A fitted model's guesses for known or invented materials (not first-principles results).

Calculations on Ca2Mn2BeCr2Bi4O16 (space group P-1) with ML-r2SCAN+U yield a K0 of 122 GPa.

With ML-r2SCAN, we obtain for LaP3O9 (space group C2221) a K0 of 65 GPa.

Calculations on Hf6Ta3Sb4C6 (space group P-3m1) with ML-LDA yield a K0 of 150 GPa.

With ML-r2SCAN+rVV10, we obtain for Cu2Mg7S8 (space group P-3m1) a K0 of 85 GPa.

Calculations on TiNbTe2 (space group P4mm) with ML-r2SCAN+D4 yield a K0 of 43.2 GPa.

Calculations on GaSbO3 (space group R3c) with ML-r2SCAN+U yield a K0 of 59 GPa.

With ML-r2SCAN+rVV10, we obtain for K3SrCoHf4O12 (space group P3m1) a K0 of 159 GPa.

Calculations on Y3TaMo2Se10 (space group P63/mcm) with ML-r2SCAN yield a K0 of 57 GPa.

Calculations on MgAu6Bi (space group P4/mmm) with ML-r2SCAN yield a K0 of 109 GPa.

Calculations on Rb2V2ZnCuF12 (space group Imma) with ML-r2SCAN+U yield a K0 of 58 GPa.

With ML-r2SCAN, we obtain for Zr10Ni4Pt6Sn6Sb3Te (space group P1) a K0 of 133 GPa.

With ML-r2SCAN, we obtain for Mg4IrCu (space group Cmmm) a K0 of 71 GPa.